Estimates, from a fitted model

Columns: ML-estimated incompressibility [GPa]; ML-estimated Debye temperature [K]
Rb₈Sc₂Ti₃O₁₃ = 55 311
Na₂Cd₁₁As₆Sb₂ = 46 179
Cu₀.₁₅Hg₀.₈₅Sc₂S₄ = 80 267
SrReH₉ = 26 317
C₉S₂₂Ta₃ = 10 176
Mo₃Pt₂O = 320 364
VGe = 150 480
Ba₀.₄₂Ni₄Sb₈.₉₄Sn₃.₀₆ = 78 257
CsONS = 16 151
BaTi(GeO₃)₃ = 100 438
Mg0.0288Zn0.9312Be0.03Pb0.01CO3 = 120 525
CrFeIr = 220 412
InRu₃ (space group Fm3̄m, No. 225) = 210 292
Li₂Al₂Ga₂S₇ = 40 351
V₂PbC = 150 305
La₀.₆₃₇Pr₀.₂₇₃Fe₄Zn₁₁.₉₇ = 100 339
MnH4 = 46 537
Zn₀.₃₄₈Al₀.₂₃₂Ni₀.₄₄Pt₀.₉₈ = 210 298
ErAgTe₂ = 46 178
Hf₀.₈₅Ta₀.₁₅Si₁.₉₇ (space group P6/mmm, No. 191) = 150 473
AsClO = 14 192
InCuP = 78 283
DyMoFe (space group P6₃/mmc, No. 194) = 120 258